A machine-learned model estimated all of the following values to approximate the stated functional; they are not calculations or measurements. Some random noise has been added.

Using ML-r2SCAN, we find that the segregation energy (dopant energy at the best interface site minus that inside the semiconductor) for substitutional N on the Si site at the boundary between SiGe(001) and a film of C49-TiSi2 (remark: an idealized interface) is -3.6 eV.
System: the PtGe/Si(001) heterointerface hosting one Sc atom in an interstitial position (remark: an idealized interface); functional: ML-r2SCAN; dopant segregation energy: -2.55 eV.
For the best-site segregation energy (interface minus semiconductor interior) for the P-on-Ge substitution at the boundary between Ge(111) and a film of Ag (remark: an idealized interface), the ML-r2SCAN value is -0.93 eV.
Entry for the first-neighbour pair formed by interstitial Pd and substitutional Zr on the Si site in hafnon, HfSiO4: ML-HSE06 pair binding energy (energy of the isolated neutral defects minus that of the neutral pair) = about 0.6 eV.
For a system consisting of an interface between Sc and SiGe(110) containing substitutional As on the Si site (remark: an idealized interface), the ML-r2SCAN interfacial segregation energy (energy at the preferred interface site, taking the semiconductor interior as zero) is -1.4 eV.
For the nearest-neighbour configuration of H on the As sublattice and an interstitial Sc atom in AlAs, the defect binding energy (pair and separate parts all uncharged, positive means bound) at the ML-HSE06 level of theory is about 2.3 eV.
At the ML-r2SCAN+rVV10 level, the work of separation for an overlayer of TiN(001) on TaSi2(10-11) (C40 structure) with C at 11.7 atoms per nm² at the buried interface (remark: this method has passed no lab check, and failed one on pairs that react) is about 0.79 J/m².
In ML-r2SCAN, the segregation energy (energy change on moving the dopant from inside the semiconductor to its most stable interface site) associated with an interstitial F atom at the Si(001) face beneath a layer of amorphous Zr0.7La0.3O1.85 (remark: an idealized interface; a learned potential made the glass) is about -1.8 eV.
For the minimum segregation energy (interface minus semiconductor interior, at the most favourable site) of the In-on-Si substitution at the interface of Si(111) with an overlayer of IrO2 (remark: an idealized interface), ML-r2SCAN yields -2.4 eV.
For the pair binding energy (energy of the isolated neutral defects minus that of the neutral pair) for In0.5Ga0.5As, with In and Ga in alternate (001) planes (the real alloy is mostly random) with the Co_Ga substitutional defect sitting right next to a vacancy left by a missing As atom, the ML-HSE06 value is 0.34 eV.
